ML-r2SCAN+rVV10 gives amorphous Sc60H24Mg16 oxynitride with 22% N (remark: a learned potential made the glass) an E_form of -2.86 eV per atom.
ML-HSE06 with spin-orbit coupling where it matters, over all directions gives monoclinic RbNbS5 (P21/c, No. 14) an average electron effective mass of 2.64 mₑ.